PbGe(PO4)2 (C2/c), O_i center by ML-HSE06 hybrid DFT (remark: further charges may be stable) => transition level above valence band (+1/0) 1.40 eV
BaZrO3 (I4/mcm), Nb_Zr center by ML-DD-RSH-CAM (remark: further charges may be stable) => transition level above valence band (+1/0) 4.43 eV
As2O5 (P21/m), Li_i center by ML-HSE06 hybrid DFT (remark: further charges may be stable) => transition level above valence band (+1/0) 3.53 eV
BaHgSe2 (Pmc21), La_Hg center by ML-r²SCAN+rVV10 with HSE06 band edges (remark: further charges may be stable) => transition level above valence band (+1/0) 1.47 eV
AgZn2GaSe4 (I-42m), Sr_Ag center by ML-HSE06 hybrid DFT (remark: further charges may be stable) => transition level above valence band (+1/0) 1.85 eV
TiO2 (I41/amd), Pr on Ti's site by ML-HSE06 hybrid DFT (remark: further charges may be stable; 4f levels left out) => transition level above valence band (+1/0) 0.55 eV
La3ScO6 (Cmc21), F_O center by ML-HSE06 hybrid DFT (remark: further charges may be stable) => transition level above valence band (+1/0) 4.80 eV
baghdadite (Ca3ZrSi2O9), Ge_Ca center by ML-r²SCAN with HSE06 band edges (remark: further charges may be stable) => transition level above valence band (+1/0) 2.42 eV
CuP10 (P-1), S on P's site by ML-HSE06 hybrid DFT (remark: further charges may be stable) => transition level above valence band (+1/0) 1.34 eV
KBO2 (R-3c), Va_B center by ML-r²SCAN with HSE06 band edges (remark: further charges may be stable) => transition level above valence band (+1/0) 1.58 eV
orthorhombic La2TiO5, F_O center by ML-HSE06 hybrid DFT (remark: further charges may be stable) => transition level above valence band (+1/0) 4.32 eV
BaMg3TiN4 (Cm), S_N center by ML-DD-RSH-CAM (remark: further charges may be stable) => transition level above valence band (+1/0) 3.02 eV
BeZn7Se8 (F-43m), Al_Be center by ML-r²SCAN with HSE06 band edges (remark: further charges may be stable) => transition level above valence band (+1/0) 2.63 eV
LiBa2ReN4 (P21/m), Ni_Li center by ML-r²SCAN with HSE06 band edges (remark: further charges may be stable) => transition level above valence band (+1/0) 1.93 eV
SnO (Cmce), Va_Sn center by ML-HSE06 hybrid DFT (remark: further charges may be stable) => transition level above valence band (+1/0) 0.09 eV
GaAl3As4 (P-43m), As_Ga center by ML-DD-RSH-CAM (remark: further charges may be stable) => transition level above valence band (+1/0) 1.20 eV
YScO2(O2) (Cm), C_O center by ML-r²SCAN with HSE06 band edges (remark: further charges may be stable) => transition level above valence band (+1/0) 2.64 eV
Ba3Te2O9 (P63/mmc), F_O center by ML-r²SCAN with HSE06 band edges (remark: further charges may be stable) => transition level above valence band (+1/0) 2.98 eV
Ba2TiS4 (P21/m), Va_S center by ML-HSE06 hybrid DFT (remark: further charges may be stable) => transition level above valence band (+1/0) 2.59 eV
Y3Cu3Sb4 (I-43d), O_Sb center by ML-HSE06 hybrid DFT (remark: further charges may be stable) => transition level above valence band (+1/0) 0.34 eV
Ba2LuTaO6 (P-1), Va_O center by ML-DD-RSH-CAM (remark: further charges may be stable) => transition level above valence band (+1/0) 5.03 eV
C12H12SrCl2N2O2 (P-1), Va_H center by ML-HSE06 hybrid DFT (remark: further charges may be stable) => transition level above valence band (+1/0) 1.94 eV
BAs (C2), B_i center by ML-HSE06 hybrid DFT (remark: further charges may be stable) => transition level above valence band (+1/0) 0.64 eV
RbBrO3 (R3c), Sr on Rb's site by ML-HSE06 hybrid DFT (remark: further charges may be stable) => transition level above valence band (+1/0) 3.62 eV
Cd3ZnO4 (Pmn21), Pm_Cd center by ML-HSE06 hybrid DFT (remark: further charges may be stable; 4f levels left out) => transition level above valence band (+1/0) 1.25 eV
LaTh2As3Te (P212121), Sn_La center by ML-r²SCAN+rVV10 with HSE06 band edges (remark: further charges may be stable) => transition level above valence band (+1/0) 0.22 eV
BaZnCuBiO4 (P63/mmc), Bi on Cu's site by ML-r²SCAN with HSE06 band edges (remark: further charges may be stable) => transition level above valence band (+1/0) 1.68 eV
AgIn2PN4 (P21), N_In center by ML-HSE06 hybrid DFT (remark: further charges may be stable) => transition level above valence band (+1/0) 0.65 eV
KTcO4 (I41/a), Ru on Tc's site by ML-HSE06 hybrid DFT (remark: further charges may be stable) => transition level above valence band (+1/0) 2.00 eV
Ca2Ta2O7 (C2/m), W_Ta center by ML-r²SCAN with HSE06 band edges (remark: further charges may be stable) => transition level above valence band (+1/0) 4.14 eV
Ga2S3 (Imm2), Cl on S's site by ML-r²SCAN with HSE06 band edges (remark: further charges may be stable) => transition level above valence band (+1/0) 1.91 eV
AcGaAs2 (I-42d), Ga vacancy by ML-r²SCAN with HSE06 band edges (remark: further charges may be stable) => transition level above valence band (+1/0) 0.21 eV